These calculated values have been blurred a little, so none is exact

[approximate HSE06 hybrid DFT] gallium nitride, phosphorus–iron complex (P_{N}–Fe_{Ga}): binding energy (positive if they attract) (Fermi level at the conduction band's bottom) = 0.72 eV
[approximate HSE06 hybrid DFT] wurtzite AlN (space group P63mc), Ca on Al's site next to Ca on Al's site: transition level above valence band (-1/-2) = 1.57 eV
[approximate HSE06 hybrid DFT] sapphire (aluminum oxide), carbon substitutional on oxygen (C_{O}): transition level above valence band (0/-1) = 4.22 eV
[approximate HSE06 hybrid DFT] bixbyite In2O3 (space group Ia-3), Mo on In's site next to Zn on In's site: binding energy (positive if they attract) (Fermi level at mid-gap) = 1.14 eV
[approximate HSE06 hybrid DFT] low quartz (silica), gallium–carbon complex (Ga_{Si}–C_{O}) (remark: C_O–Ga_Si can rearrange into a lower defect): transition level above valence band (0/-1) = 4.45 eV
[approximate HSE06 hybrid DFT] HfZrO4 (space group Pc), W on Hf's site next to interstitial H, an ordered alloy (remark: some electrons of W_Hf–H_i(-3) may be the host's own): binding energy (positive if they attract) (W_Hf(-2) + H_i(-1) → W_Hf–H_i(-3)) = 0.19 eV
[approximate HSE06 hybrid DFT] HfO2 (space group Pca21), Sr on Hf's site next to Ta on Hf's site: binding energy (positive if they attract) (Sr_Hf(-2) + Ta_Hf(+1) → Sr_Hf–Ta_Hf(-1)) = 0.39 eV
[approximate HSE06 hybrid DFT] monoclinic zirconium dioxide, oxygen–tantalum complex (Oᵢ–Ta_{Zr}) (remark: Ta_Zr–O_i(+1) is lower with its parts further apart): transition level above valence band (+1/-1) = 2.28 eV
[approximate HSE06 hybrid DFT] diamond-cubic Ge (space group Fd-3m), interstitial O next to interstitial O: binding energy (positive if they attract) (O_i(0) + O_i(0) → O_i–O_i(0)) = 0.76 eV
[approximate HSE06 hybrid DFT] beta-gallium(III) oxide, silicon–germanium complex (Si_{Ga}–Ge_{Ga}): binding energy (positive if they attract) (Ge_Ga(+1) + Si_Ga(+1) → Ge_Ga–Si_Ga(+2)) = -0.12 eV
[approximate HSE06 hybrid DFT] beta-Si3N4 (space group P63/m), vacancy of N next to interstitial H (remark: the host may rearrange around v_N–H_i(0)): binding energy (positive if they attract) (between neutral defects) = 3.66 eV
[approximate HSE06 hybrid DFT] 4H-silicon carbide (space group No. 186), complex formed by hydrogen at an interstitial site and a vanadium substitutional on silicon: transition level above valence band (+1/0) = 1.06 eV